Surrogate-model predictions

We ran ML-r2SCAN on N interstitial, q = -1 in HfO2 [Pca21] (polar orthorhombic) and found that its migration barrier is 0.86 eV.
When substitutional Mo on the Al site adjacent to substitutional Nb on the Al site in α-Al2O3 [R-3c] is calculated with estimated HSE06 (remark: shallow levels aren't counted), the transition level above valence band (+1/0) is 4.91 eV.